Estimates, from a fitted model

ML-estimated mean atomic volume [Å³]:
KV₆O₆Br₂H₃ 12.97
Na₂HoO₃ 13.35
CuBi₀.₉Si₀.₁TeO 19.48
C₁₀Se₃IN₂Cl₂F₂ (P1, triclinic) 18.40
NbZn2IO7 13.89
Zr₆NbAl₂ 21.0
LiNdO₈W₂ (P1̄, triclinic) 12.78
HVCuSiO₅ 10.56
Sm₄O₃N₂ 16.12
CaZn₅Sb₄ 24.5
ScS₀.₈₅O₀.₁₅ 16.44
Lu₃In₁₃O₂₄ 13.09
NaAgH₄C₅Se₇ 18.73
Rb4Dy2PtSe2S4 28.9
Dy₂Zn₁₆.₉Fe₀.₁ 16.03
Rb3Mn2Br7 33.1
Rb₃ReC₄N₄Se₂ 23.5
P-1 H4I9Cl3OF 28.5
TbYS₃ 22.3
Al₀.₄Y₁.₆O₃ (C2/m, monoclinic) 13.55
TaCrCl6 24.7
SiBrNO 20.7
CoNa₂Se₇V₂ 23.9
GaMoO₆Sn 11.01